| Formula | Space group | Functional | Imaginary part of the interband dielectric function at 3 eV |
|---|---|---|---|
| YMgAg4Sb2 | #166 | ML-r2SCAN meta-GGA | 15.7 |
| Ti4MnPd | #123 | ML-r2SCAN meta-GGA | 14.6 |
| Nb3CuGe | #63 | ML-r2SCAN meta-GGA | 17.7 |
| Ba2NiIrGa4 | #38 | ML-r2SCAN meta-GGA | 8.9 |
| La2Sb2O7 | #227 | ML-r2SCAN meta-GGA | 0.723 |
| Ba2AgZn3Ti4 | #115 | ML-r2SCAN meta-GGA | 10.6 |
| La6PGa5 | #71 | ML-r2SCAN meta-GGA | 10.9 |
| Y2RuIn2 | Immm | ML-r2SCAN meta-GGA | 11.5 |
| MgTi3In2 | #123 | ML-r2SCAN meta-GGA | 13.5 |
| BaNi2N3 | #63 | ML-r2SCAN meta-GGA | 5.55 |
| MgTi6B3 | #8 | ML-r2SCAN meta-GGA | 14.6 |
| Ti2CrCo2NiAg | #160 | ML-r2SCAN meta-GGA | 22.1 |
| Sr5Al4Zn16PdAu6 | #38 | ML-r2SCAN meta-GGA | 10.4 |
| Y2NiMo2Ir6 | Pmm2 | ML-r2SCAN meta-GGA | 21.1 |
| CaAg2In10 | #69 | ML-r2SCAN meta-GGA | 7.73 |
| TaNb2ZnSi2Pb3 | #139 | ML-r2SCAN meta-GGA | 21.9 |
| PtAuMg | #216 | ML-r2SCAN meta-GGA | 9.0 |
| BaPd2Ni | P63/mmc | ML-r2SCAN meta-GGA | 10.2 |
| YZr4BeP8Au2 | #221 | ML-r2SCAN meta-GGA | 14.5 |
| ZrNbS4 | #10 | ML-r²SCAN+rVV10 | 4.40 |
| Pt4RhSb | #6 | ML-r2SCAN meta-GGA | 14.0 |
| ScHg2Ti2 | #139 | ML-r2SCAN meta-GGA | 13.2 |
| LaPt2In | #194 | ML-r2SCAN meta-GGA | 11.2 |
| GdMg | P4/mmm | ML-r2SCAN meta-GGA | 9.9 |